Ca2Zn4IrRh2 [Cmcm, no. 63]
functional: ML-r2SCAN
formation energy per atom: -0.43 eV atom⁻¹

CdAgH8C6N4Cl5 [I-4, no. 82]
functional: ML-r2SCAN+rVV10
predicted band gap: 3.37 eV